Crystal, Space group, Method, Predicted E_gap [eV]
LaCoF6, #52, ML-hybrid DFT (HSE06), 4.4